# ML estimates for known or invented materials (not first-principles results)

Formula; Symmetry; Method; Remark; Highest zone-center phonon [cm⁻¹]
LaMgBr5; C2/c; ML-r²SCAN+U; without LO-TO splitting; 261